Estimates, from a fitted model

Columns: ML-estimated band-gap energy [eV]; ML-estimated Debye temperature Θ_D [kelvins]
BiCsO2: 2.9 150
FNSn: 2.6 410
Ag0.05Cu0.45GePb1.75S4: 1.6 200
Mg0.9Zn0.1Sc2Se4 [No. 227]: 2.2 260
Eu2SnS2Se2 [No. 11]: 1.6 200
CuY5KO9: 2.5 450
Li2GeTe3: 0.78 160
Zn0.42Hg0.58Se: 0.70 180